Machine-learning estimates for real and hypothetical materials

Crystal & Symmetry & Case & Functional & Remark & Result \\
\hline
cubic ZnS(100) with a NaCl-type GdSb(100) overlayer & - & - & ML-r²SCAN+rVV10 with HSE06 band edges & this method failed a lab check; 4f levels left out & electron barrier 1.67 eV \\
GeAsO(PO4) & Pna21 & (201) surface & ML-r2SCAN & - & ionization potential 6.67 eV \\
MgCdSn2As4 & I-4 & Cd and Mg on each other's sites, charge: 0 & ML-r2SCAN & - & energy to exchange two nearby atoms -0.05 eV \\
crystalline NbW/amorphous ZrO2 gate stack & - & - & ML-r2SCAN & a learned potential made the glass & unrelaxed work of separation 3.30 J/m² \\
triclinic lithium silver fluoride (LiAg4F7) & P1, #1 & - & ML-r2SCAN & - & mean electron effective mass 9.0 electron masses \\
Cu & - & B at infinite dilution & ML-r2SCAN & - & heat of solution from its element 1.22 eV \\
monoclinic Ba2TiO4(001)/orthorhombic CsO(011) junction & - & - & ML-r²SCAN+rVV10 & this method failed a lab check & work of separation 0.48 J/m² \\
interface between Cr(110) and scheelite-type CaMoO4(001) & - & - & ML-r²SCAN+rVV10 with HSE06 band edges & - & electron barrier 0.57 eV \\
rhombohedral Ba2SbPb4O11 & R3m, #160 & - & ML-r2SCAN & - & shear modulus 47.4 GPa \\
La in Al at 500 K & - & - & ML-r2SCAN & - & free energy of segregation to grain boundaries -1.82 eV \\
a-Ge-Sb (38 at.% Sb, balance Ge) & - & - & ML-r²SCAN+rVV10 & a learned potential made the glass & Young's modulus 53 GPa \\
1L-Bi2Te3/Cd(0001) interface & - & - & ML-r²SCAN+rVV10 with HSE06 band edges & this method failed a lab check & electron barrier -0.80 eV \\
monoclinic NdHf2P5W4O26 & P2_1/c, #14 & - & ML-r2SCAN & - & bulk modulus 100 GPa \\
SiO2/HfO2 (amorphous, oxide dipole layer with Ta/Lu = 75/25) & - & - & ML-r2SCAN & a learned potential made the glass; this method failed a lab check; the HfO2 is largely crystalline & threshold shift -0.084 V \\
cubic intermetallic Pd7Ag & Fm-3m, #225 & - & ML-r2SCAN & - & bulk modulus 173 GPa \\
monolayer GeS on Au(111) & - & - & ML-r²SCAN+rVV10 & - & unrelaxed work of separation 0.82 J/m² \\
tetragonal zirconium tin silicide (Zr4SnSi) & P4/mcc, #124 & - & ML-r2SCAN & - & bulk modulus 121 GPa \\
a-SiAlTaON (18.4 at.% Si, 14.7 at.% Al, 3.7 at.% Ta, 53.8 at.% O and 9.5 at.% N) & - & - & ML-r2SCAN & a learned potential made the glass & formation energy -2.66 eV/atom \\
AgZn2AlTe4 & I-4 & - & ML-HSE06 & - & estimated band gap 2.06 eV \\
hexagonal palladium gallium oxide (PdGaO2) & P6_3/mmc, #194 & (11-21)-oriented surface & ML-r2SCAN & - & work function 4.90 eV \\
Pb6S5 & C2/m & - & ML-r²SCAN+rVV10 & - & bulk modulus 42.5 GPa \\
amorphous hafnium aluminum tantalum oxide (Al/(Hf+Al+Ta) = 0.29, Ta/(Hf+Al+Ta) = 0.1) & - & - & ML-r2SCAN & a learned potential made the glass & static dielectric constant 16.4 \\
orthorhombic SrMnO2Cl & Cmcm, #63 & - & ML-r²SCAN+U & - & mean electron effective mass 2.53 electron masses \\
1L-TiS3/TiC(100) interface & - & - & ML-r²SCAN+rVV10 & - & unrelaxed work of separation 0.50 J/m² \\